Predictions of a model fitted to DFT for possibly hypothetical materials.

| formula | symmetry | method | bulk elastic modulus [GPa] |
|---|---|---|---|
| Be8Ga3Ti | P3m1 | ML-r2SCAN | 125 |
| ordered W0.75Mo0.25O3 | P1 | ML-r²SCAN+U | 53 |
| Bi10MnCa12S3O7 | C2/c | ML-r²SCAN+rVV10 | 49.7 |
| Al2Ir3Ta | P-3m1 | ML-r2SCAN | 266 |
| Zn2PtIrHf | R-3m | ML-r2SCAN | 184 |
| Mo2GaNaO8 | C2/c | ML-r2SCAN | 42.5 |
| YTlO3 | P-3c1 | ML-r2SCAN | 140 |
| Re3Ra5O15Br | P2/m | ML-r2SCAN | 49.4 |